{"formula": "Sr2PtO4", "sg": "Pbam, #55", "xc": "ML-r²SCAN", "hole mass [m_e]": 1.92}
{"formula": "Au", "case": "dilute Bi impurity", "xc": "ML-r²SCAN", "heat of solution from its element [eV]": 0.75}